Estimates, from a fitted model

Columns: ML-estimated band gap [electron volts]; ML-estimated Debye temperature Θ_D [K]; ML-estimated formation energy [eV/atom]; ML-estimated polycrystalline bulk modulus [GPa]; ML-estimated volume per atom [Å³/atom]
Cs2TeO3: 4.09, 151, -1.66, 20, 25.9
Ba(CaN)2: 2.06, 316, -0.88, 61, 20.6
KTe3InO8 (P-1, triclinic): 3.94, 241, -1.43, 34, 16.73
EuHBr3: 3.32, 150, -1.69, 20, 26.7
Tl3Sb2Cl9 (P-3m1, trigonal): 2.92, 141, -1.03, 18, 30.1
In0.3Al0.7N: 3.69, 661, -1.14, 180, 11.74
BaCa0.8Sr0.2F4: 10.36, 338, -4.21, 63, 16.43
SeBi2O6: 3.03, 284, -1.11, 90, 14.01
CsSn0.9Ge0.1Br3: 1.81, 137, -1.35, 17, 38.4
CdS0.29Te0.71: 1.49, 168, -0.57, 48, 30.7
Ga2HgS2Te2: 1.86, 200, -0.53, 40, 26.7
Cu1.89Ag0.11ZnSnS4 (I-4, tetragonal): 1.49, 302, -0.59, 70, 20.1
Cr0.85In0.15PS4: 1.49, 269, -0.56, 27, 21.5
Rb2LiLuCl6: 7.58, 203, -2.44, 24, 27.2
AgAl5S8: 3.33, 341, -1.22, 52, 20.7
K2MoSe3S: 1.87, 156, -0.93, 15, 30.5
Cs2PbGeBr6: 1.96, 132, -1.33, 18, 37.6
Na3YbV2O8: 3.30, 416, -2.75, 76, 13.56
Rb0.15Li0.85LaGeS4: 3.26, 259, -1.48, 37, 23.3
BiCu2.06Mn4.94O12: 0.96, 470, -1.67, 170, 10.28
LiAsCO: 2.97, 249, -0.73, 22, 16.60
Ba2In4Co2Br2O9: 2.24, 279, -1.96, 75, 16.55
K0.6Na0.4I: 5.57, 140, -1.61, 14, 39.4
Cs4Na3GeAsS8: 2.59, 184, -1.15, 20, 30.2
SrMn0.98Co0.02O2.93: 2.36, 497, -2.56, 130, 11.62
Cs0.98Rb0.02EuBr3: 2.89, 132, -2.28, 17, 40.5
KScTe3O8: 3.93, 265, -1.85, 34, 16.67
NaCe2Cu2AgSe6: 1.08, 212, -1.23, 51, 23.3
Ba2.4LaYMg0.6S6: 3.04, 267, -2.35, 56, 26.4
Cu3P2(SeS4)4: 1.97, 201, -0.14, 16, 24.9
KNaTe0.7Se0.3: 2.57, 205, -1.21, 20, 32.2
Cu1.43Ag0.57ZnSnO4: 1.89, 344, -1.30, 130, 13.11